SnF<sub>3</sub>(100) with a K<sub>2</sub>Pt(111) overlayer by ML-r²SCAN+rVV10 with HSE06 band edges -> VBO (K<sub>2</sub>Pt − SnF<sub>3</sub>) 2.5 eV
CuBi<sub>3</sub>Ge<sub>5</sub>O<sub>14</sub>(AsO<sub>4</sub>) [P1, #1] by ML-HSE06 -> predicted energy gap 3.9 eV